1. CeAgNSe [P1]: ML-DFT-r2SCAN formation enthalpy -1.2 eV atom⁻¹
2. monoclinic Mn<sub>2</sub>V<sub>3</sub>O<sub>8</sub> [#12]: ML-r²SCAN+U formation enthalpy -2.4 eV atom⁻¹
3. OsAlSb [Cmce]: ML-r²SCAN+rVV10 formation enthalpy -0.1 eV atom⁻¹
4. triclinic LiSnP<sub>2</sub>O<sub>7</sub> [#2]: ML-r²SCAN+U formation enthalpy -2.3 eV atom⁻¹